Source of all values: a machine-learned model estimating the named method's output, not calculations or measurements. Some random noise has been added.

Question: For Ge at a site normally held by Si at an interface site in the Ta3Au (relaxed from COD 1510309)/Si(110) stack (remark: an idealized interface), what is the dopant segregation energy in surrogate r2SCAN? Answer: -0.3 eV.
This section concerns an interface between amorphous TaYO4 and Si(001) containing Ni at an interstitial site (remark: an idealized interface; a learned potential made the glass), whose best-site segregation energy in surrogate r2SCAN is 0.1 eV.
Property: binding energy (drop in energy from two distant neutral defects to one neutral pair); system: W on the Al sublattice as a nearest neighbour of a single Se atom replacing N in AlN (P63mc); surrogate HSE06 value: -0.33 eV.
The short answer is that the surrogate r2SCAN segregation energy (negative when the best interface site is more stable than a site inside the semiconductor) for a single Bi atom replacing Ge at the buried interface of MoSi2 (MoSi2 type)-covered Ge(111) (remark: an idealized interface) is -1.0 eV.
We report the surrogate HSE06 stepwise interstitial binding energy for the Hf interstitial held at a vacancy with two C on neighbouring lattice sites in Ge (Fd-3m) (remark: all defects neutral) as 6.00 eV.
The entry for a film of Os(0001) on fluorite-type CaF2(111) with N at a coverage of 0.23 ML at the interface (remark: this method failed a lab check: a work of adhesion's change between two substrates) records the surrogate r2SCAN+rVV10 relaxed film-substrate work of separation as 0.7 J/m².
Applied to the complex formed when a single Ti interstitial joins a complex of one vacancy and one Se on adjoining lattice sites in germanium (remark: all defects neutral), surrogate HSE06 gives the interstitial trapping energy as 2.5 eV.
Within surrogate r2SCAN, the interfacial segregation energy for an extra Cr atom between lattice sites at the interface that Si(001) forms with amorphous Ga0.9Al0.1O1.5 (remark: an idealized interface; a learned potential made the glass) comes to 0.1 eV.
In surrogate HSE06, the attachment energy (one extra neutral interstitial joining a neutral cluster, positive if bound) associated with a vacancy whose nearest neighbours include one Sb in Si (Fd-3m) after capturing interstitial Nb is about 2.8 eV.
For Zn on a host lattice site at the junction of Pd (fcc) and Si(110) (remark: an idealized interface), we find the surrogate r2SCAN solute segregation energy (energy with the dopant at its preferred interface site less that with it in the semiconductor) to be -2.1 eV.
Result for HfSiO4 (I41/amd) containing the O vacancy and a single Co atom replacing Hf as nearest neighbours, surrogate HSE06 level, pairing energy (isolated neutral defects minus neutral pair, positive if bound): 4.92 eV.
The surrogate r2SCAN functional places the interfacial work of separation for the Os(0001)-on-δ-MoN-type MoN(10-10) interface carrying N at a coverage of 0.85 ML (remark: not checked against measurements) at 0.0 J/m2.
